These calculated values have been blurred a little, so none is exact.

Within approximate r²SCAN (Ansatz, on VASP's structure, spin orbit: False), the segregation energy relative to the bulk for the Sb-on-Si defect in atomic layer 3 (site 1, next to 4 Si atoms) of the Si/amorphous Mo0.33Si0.67 junction, sample 2 comes to -0.79 eV.
Using approximate r²SCAN (VASP, relaxed), we find that the segregation energy relative to the bulk for Al_i in the a-Ti0.50(Si,Ge)0.50 layer of a contact to Si0.5Ge0.5 (site 1, coordination 1 Ti + 2 Ge + 1 Si, sample 11) is about -0.1 eV.
For a system consisting of As substituting for Si on the film side of the interface between Si and amorphous Ti0.50Si0.50 (sample 11, site 1, coordinated by 6 Ti and 2 Si), the approximate r²SCAN (VASP, unrelaxed) segregation energy relative to the bulk is -0.35 eV.
In the case of Si-site B at the junction of amorphous Ti0.50Si0.50 with Si (sample no. 14, layer 2, site no. 4, local environment: 3 Ti, 3 Si), the segregation energy relative to the bulk from approximate r²SCAN (Ansatz, unrelaxed) is -0.6 eV.
Approximate HSE06 + spin-orbit coupling predicts the segregation energy relative to the bulk for the Sn-on-Si defect in atomic layer 2 (site 1, next to 4 Si atoms) of the Si/amorphous Mo0.33Si0.67 junction, sample 2 to be 0.19 eV.
The approximate r²SCAN (Ansatz, unrelaxed, k points: 2) functional places the segregation energy relative to the bulk for the B-on-Si defect in atomic layer 3 (site 2, next to 4 Si atoms) of the Si/amorphous Ti0.50Si0.50 junction, sample 16 at -0.53 eV.
In the approximate HSE06 + spin-orbit coupling description of Si0.5Ge0.5 contacted by amorphous Ti0.50(Si,Ge)0.50 (wide sample 10) with the Si atom at site 1 of plane 1 (first neighbours: 3 Ge, 1 Si) replaced by Ga, the segregation energy relative to the bulk is -0.4 eV.
At the approximate HSE06 + spin-orbit coupling level, the segregation energy relative to the bulk for the S-for-Si substitution at plane 4, site 8 (4-fold coordinated by Si) in wide sample 7 of the a-Ti0.50Si0.50-on-Si contact is -1.0 eV.
Next is the Al-on-Si defect in atomic layer 4 (site 1, next to 4 Si atoms) of the Si/amorphous Ti0.50Si0.50 junction, sample 14, where approximate HSE06 + spin-orbit coupling puts the segregation energy relative to the bulk at about -0.73 eV.
The approximate r²SCAN (VASP, relaxed) functional places the segregation energy relative to the bulk for the As-on-Si defect in atomic layer 2 (site 1, next to 4 Si atoms) of the Si/amorphous Co0.50Si0.50 junction, sample 2 at -0.61 eV.
Within approximate r²SCAN (VASP, relaxed), the segregation energy relative to the bulk for B for Si in plane 2 (site 2, with 1 Ti and 3 Si as neighbours) at a contact of amorphous Ti0.50Si0.50 on Si, sample 16 comes to about -0.3 eV.
Within approximate HSE06 + spin-orbit coupling, the segregation energy relative to the bulk for In for Si in plane 1 (site 1, with 3 Ti and 3 Si as neighbours) at a contact of amorphous Ti0.50Si0.50 on Si, sample 7 comes to -1.13 eV.
Our approximate r²SCAN (VASP, unrelaxed) estimate of the segregation energy relative to the bulk for interstitial phosphorus occupying a film void with 1 Ti, 3 Ge and 3 Si neighbours (site 1) in wide model 3 of the amorphous Ti0.50(Si,Ge)0.50-on-Si0.5Ge0.5 contact is 1.61 eV.
When C for Si in plane 4 (site 2, with 2 Ge and 2 Si as neighbours) at a contact of amorphous Ti0.62(Si,Ge)0.38 on Si0.5Ge0.5, sample 1 is treated with approximate r²SCAN (VASP, relaxed), the segregation energy relative to the bulk is -0.08 eV.
For Si-site Al at the junction of amorphous Ti0.50Si0.50 with Si (sample no. 10, layer 1, site no. 2, local environment: 2 Ti, 2 Si), the segregation energy relative to the bulk at the approximate HSE06 + spin-orbit coupling level of theory is -1.39 eV.
The segregation energy relative to the bulk that approximate r²SCAN (VASP, relaxed) assigns to As_i in the a-Ti0.50(Si,Ge)0.50 layer of a contact to Si0.5Ge0.5 (site 2, coordination 2 Ti + 2 Ge + 3 Si, sample 5) is -1.44 eV.
In the case of S for Si in plane 2 (site 1, with 4 Si as neighbours) at a contact of amorphous Ti0.50Si0.50 on Si, sample 19, the segregation energy relative to the bulk from approximate r²SCAN (Ansatz, on VASP's structure) is about -2.3 eV.
The approximate HSE06 + spin-orbit coupling functional places the segregation energy relative to the bulk for the sulfur atom replacing silicon at film site 10, with 5 titanium and 3 silicon neighbours, in wide sample 6 of an amorphous Ti0.50Si0.50 contact to silicon at -2.47 eV.
